Estimated by a model fitted to DFT

With surrogate HSE06 hybrid DFT, we obtain for P on Si's site next to interstitial Co in diamond cubic Si (Fd-3m) (remark: shallow levels aren't counted) a (+/0) charge transition level above the VBM of 0.85 eV.
Calculations on B on Al's site next to interstitial Cu in θ-Al2O3 (C2/m) with estimated HSE06 hybrid DFT (remark: shallow levels aren't counted) yield a (2+/+) charge transition level above the VBM of 2.31 eV.
Calculations on the carbon–silicon complex (CLa–SiLa) in hexagonal La2O3 with ML-HSE06 hybrid DFT yield an E_bind (neutral defects, energy released on pairing) of 2.46 eV.
With ML-HSE06 hybrid DFT, we obtain for Be on Hf's site next to Nb on Hf's site in monoclinic HfO2 (P21/c) an E_bind (neutral defects, energy released on pairing) of 2.86 eV.
With estimated HSE06 hybrid DFT, we obtain for the sodium–tantalum complex (NaIn–TaIn) in cubic InP (F-43m) an E_bind (Na_{In}[2-] + Ta_{In}[2+] -> (Na_{In}–Ta_{In})[0], energy released on pairing) of 1.24 eV.
With estimated HSE06 hybrid DFT, we obtain for the indium–strontium complex (InGa–SrGa) in zinc-blende GaAs (F-43m) an E_bind (neutral defects, energy released on pairing) of 0.02 eV.
With ML-estimated HSE06 hybrid DFT, we obtain for the phosphorus–nitrogen complex (P_{C}–N_{i}) in diamond (C) an E_bind (P_{C}[+] + N_{i}[-] -> (P_{C}–N_{i})[0], energy released on pairing) of 1.84 eV.
Calculations on B on Ga's site next to interstitial Ni in wurtzite GaN (P63mc) with surrogate HSE06 hybrid DFT yield an E_bind (B_{Ga}[0] + Ni_{i}[2+] -> (B_{Ga}–Ni_{i})[2+], energy released on pairing) of 1.03 eV.
With ML-r2SCAN meta-GGA, we obtain for In migration by the interstitial mechanism in ZrO2 (P42/nmc) (tetragonal, charge +1) a migration barrier of 1.27 eV.
Calculations on the zinc–copper complex (Zn_{Ga}–Cu_{i}) in β-Ga2O3 (C2/m) with ML-HSE06 hybrid DFT (remark: shallow levels aren't counted) yield a (2+/+) charge transition level above the VBM of 0.34 eV.
Calculations on the germanium–magnesium complex (GeCa–MgCa) in Ca1 F2 (Fm-3m) with estimated HSE06 hybrid DFT yield an E_bind (neutral defects, energy released on pairing) of 0.24 eV.
Calculations on Cl_{i} migration in bulk 2H-MoS2 (P63/mmc) (1- charge state) with ML-estimated r2SCAN meta-GGA yield a migration barrier of 1 eV.
With ML-HSE06 hybrid DFT, we obtain for the gallium–nickel complex (GaC–NiSi) in 4H-SiC an E_bind (Ga_{C}[-] + Ni_{Si}[-] -> (Ga_{C}–Ni_{Si})[2-], energy released on pairing) of 0.14 eV.
With ML-estimated HSE06 hybrid DFT, we obtain for Br on N's site next to a vacancy of Si in β-Si3N4 (P63/m) (remark: shallow levels aren't counted) a (2-/3-) charge transition level above the VBM of 4.37 eV.
Calculations on the sulfur–antimony complex (SO–SbZn) in wurtzite ZnO with ML-HSE06 hybrid DFT (remark: shallow levels aren't counted) yield a (2+/+) charge transition level above the VBM of 1.6 eV.
With surrogate HSE06 hybrid DFT, we obtain for Be on Si's site next to S on Si's site in zinc-blende SiGe (F-43m) (an ordered alloy) (remark: shallow levels aren't counted) a (0/-) charge transition level above the VBM of 0.93 eV.
Calculations on the iron–niobium complex (FeAl–NbAl) in wurtzite AlN (P63mc) with estimated HSE06 hybrid DFT (remark: shallow levels aren't counted) yield a (2+/+) charge transition level above the VBM of 2.12 eV.
Calculations on the strontium–sulfur complex (Sr_{Zn}–S_{i}) in cubic ZnS with estimated HSE06 hybrid DFT yield an E_bind (Sr_{Zn}[0] + S_{i}[+] -> (Sr_{Zn}–S_{i})[+], energy released on pairing) of 0.37 eV.
Calculations on the vacancy–copper complex (V_{Si}–Cu_{i}) in low quartz (SiO2) with ML-HSE06 hybrid DFT yield an E_bind (V_{Si}[2-] + Cu_{i}[+] -> (V_{Si}–Cu_{i})[-], energy released on pairing) of 5.23 eV.
With surrogate r2SCAN meta-GGA, we obtain for Ta migration by the interstitial mechanism in Ge (Fd-3m) (diamond-cubic, charge 0) a migration barrier of 1.77 eV.
Calculations on the sodium–vacancy complex (NaZr–VZr) in Hf1 O4 Zr1 (Pc) (an ordered alloy) with estimated HSE06 hybrid DFT yield an E_bind (Na_{Zr}[0] + V_{Zr}[0] -> (Na_{Zr}–V_{Zr})[0], energy released on pairing) of 1.45 eV.
Calculations on V_{Al}-mediated Cd_{Al} diffusion in zinc-blende AlAs (F-43m) (4- charge state) with surrogate HSE06 hybrid DFT yield a migration barrier of 1.9 eV.
Calculations on C migration by the vacancy mechanism in ZrSiO4 (I41/amd) (zircon-type, on O's site, paired with a vacancy of O, charge +2) with surrogate r2SCAN meta-GGA yield a migration barrier of 2.27 eV.
With ML-HSE06 hybrid DFT, we obtain for the fluorine–potassium complex (F_{i}–K_{i}) in bixbyite In2O3 (Ia-3) (remark: shallow levels aren't counted) a (+/0) charge transition level above the VBM of 0.58 eV.
With estimated r2SCAN meta-GGA, we obtain for Bi_{i} migration in zinc-blende BAs (F-43m) (3+ charge state) a migration barrier of 2.53 eV.
Calculations on Be on In's site next to interstitial F in InGaZnO4 (P2/m) (an ordered alloy) with ML-estimated HSE06 hybrid DFT yield an E_bind (Be_{In}[-] + F_{i}[0] -> (Be_{In}–F_{i})[-], energy released on pairing) of 0.77 eV.
Calculations on V_{Si}-mediated S_{Si} diffusion in fluorite-type NiSi2 (Fm-3m) with ML-r2SCAN meta-GGA yield a migration barrier of 1.49 eV.